# Output of a DFT surrogate (not first-principles results)

Formula; Space group; System; Method; Wigner coherence term as a percentage of total κ_L
Ca4Th3Fe2O15 (calcium thorium iron oxide); C2/m, No. 12; 300 K; ML-r2SCAN+U; 24